Machine-learning estimates, not calculations

crystal, theory, remark, work of separation [J/m²]
BaNbO₃ (100) [Pm3̄m]/ZrSi₂ (001) [Cmcm] interface, ML-estimated r2SCAN+rVV10, -, 1.63
NiSb (101̄0) [P6₃/mmc]/Cu₃TaSe₄ (100) [P4̄3m] interface, ML-estimated r2SCAN+rVV10, this method failed a lab check: work of separation, 0.7